Predictions of a model fitted to DFT for known or invented materials.

ML-DFT (r2SCAN) run on a-HfO2 with a largely disordered PbPd metal gate (remark: a learned potential made the glass; this method failed a lab check) finished: EWF = 4.31 eV
ML-DFT (r2SCAN) run on Ag4(SeO4)W (P213) finished: enthalpy of formation = -0.95 eV/atom
ML-DFT (r2SCAN) run on Fe7Nb4Zn2(101) surface (I4/mcm) finished: surface energy = 2.31 J/m2
ML-HSE06 with spin–orbit coupling run on AlxGa1−xSb (x = 0.4375)–In0.375Al0.625As0.6875Sb0.3125 heterointerface grown on InP(001) (remark: this method failed a lab check) finished: valence band offset of Al0.4375Ga0.5625Sb with respect to In0.375Al0.625As0.6875Sb0.3125 = 0.60 eV